monoclinic MgTa<sub>2</sub>P<sub>6</sub>O<sub>21</sub> (space group P2<sub>1</sub>/c, No. 14) by ML-r²SCAN+SOC => spin-splitting coefficient α<sub>CB</sub> 0.0000 eV Å
SrSc2Se4 (space group Cmcm) by ML-r²SCAN+SOC => spin-splitting coefficient α<sub>CB</sub> 0.0000 eV Å
RbPaH2Cl8 (space group P-1) by ML-r²SCAN+SOC => spin-splitting coefficient α<sub>CB</sub> 0.0000 eV Å
orthorhombic Ga<sub>4</sub>YAc<sub>7</sub>As<sub>2</sub>N<sub>10</sub> (space group P2<sub>1</sub>2<sub>1</sub>2<sub>1</sub>, No. 19) by ML-r²SCAN+SOC => spin-splitting coefficient α<sub>CB</sub> 0.1139 eV Å
monoclinic Ti<sub>2</sub>Mg<sub>6</sub>Hf<sub>4</sub>Ba<sub>3</sub>O<sub>21</sub> (space group Cm, No. 8) by ML-r²SCAN+SOC => spin-splitting coefficient α<sub>CB</sub> 0.0778 eV Å
AgYSnSe3 (space group Pnma) by ML-r²SCAN+SOC => spin-splitting coefficient α<sub>CB</sub> 0.0000 eV Å
monoclinic Tm<sub>2</sub>Te<sub>3</sub>O<sub>12</sub> (space group C2/c, No. 15) by ML-r²SCAN+SOC => spin-splitting coefficient α<sub>CB</sub> 0.0000 eV Å
monoclinic Rb<sub>2</sub>CN<sub>2</sub> (space group C2/m, No. 12) by ML-r²SCAN+SOC => spin-splitting coefficient α<sub>CB</sub> 0.0000 eV Å
triclinic C<sub>26</sub>H<sub>18</sub>Te<sub>2</sub>N<sub>2</sub>Pd (space group P-1, No. 2) by ML-r²SCAN+SOC => spin-splitting coefficient α<sub>CB</sub> 0.0000 eV Å
monoclinic LiSi<sub>2</sub>C<sub>2</sub> (space group C2/m, No. 12) by ML-r²SCAN+SOC => spin-splitting coefficient α<sub>CB</sub> 0.0000 eV Å
monoclinic PaAgSeTe<sub>2</sub> (space group P2<sub>1</sub>/m, No. 11) by ML-r²SCAN+SOC => spin-splitting coefficient α<sub>CB</sub> 0.0000 eV Å
BaBeS2 (space group Pnma) by ML-r²SCAN+SOC => spin-splitting coefficient α<sub>CB</sub> 0.0000 eV Å
monoclinic PaLiK<sub>2</sub>Te<sub>4</sub> (space group P2/m, No. 10) by ML-r²SCAN+SOC => spin-splitting coefficient α<sub>CB</sub> 0.0000 eV Å
tetragonal Nb<sub>2</sub>RaNa<sub>2</sub>O<sub>7</sub> (space group I4/mmm, No. 139) by ML-r²SCAN+SOC => spin-splitting coefficient α<sub>CB</sub> 0.0000 eV Å
monoclinic AgBaBSe<sub>3</sub> (space group C2/m, No. 12) by ML-r²SCAN+SOC => spin-splitting coefficient α<sub>CB</sub> 0.0000 eV Å
triclinic InAu<sub>2</sub>SbSe<sub>4</sub> (space group P1, No. 1) by ML-r²SCAN+SOC => spin-splitting coefficient α<sub>CB</sub> 0.3330 eV Å
rhombohedral Ba<sub>3</sub>Rb<sub>2</sub>H<sub>2</sub>Cl<sub>8</sub> (space group R3m, No. 160) by ML-r²SCAN+SOC => spin-splitting coefficient α<sub>CB</sub> 0.0728 eV Å
orthorhombic KCs<sub>3</sub>Br<sub>4</sub> (space group Cmmm, No. 65) by ML-r²SCAN+SOC => spin-splitting coefficient α<sub>CB</sub> 0.0000 eV Å
monoclinic Ga<sub>3</sub>CsCl<sub>8</sub> (space group C2/m, No. 12) by ML-r²SCAN+SOC => spin-splitting coefficient α<sub>CB</sub> 0.0000 eV Å
tetragonal MgBaSe<sub>2</sub> (space group P4/nmm, No. 129) by ML-r²SCAN+SOC => spin-splitting coefficient α<sub>CB</sub> 0.0000 eV Å
orthorhombic Al<sub>2</sub>SiO<sub>4</sub>F<sub>2</sub> (space group Pnma, No. 62) by ML-r²SCAN+SOC => spin-splitting coefficient α<sub>CB</sub> 0.0000 eV Å
rhombohedral SrNa<sub>2</sub>Se<sub>2</sub> (space group R-3m, No. 166) by ML-r²SCAN+SOC => spin-splitting coefficient α<sub>CB</sub> 0.0000 eV Å
Cs2LiAlP2 (space group Ibam) by ML-r²SCAN+SOC => spin-splitting coefficient α<sub>CB</sub> 0.0000 eV Å
orthorhombic Ga<sub>4</sub>SrS<sub>7</sub> (space group Pmn2<sub>1</sub>, No. 31) by ML-r²SCAN+SOC => spin-splitting coefficient α<sub>CB</sub> 0.0671 eV Å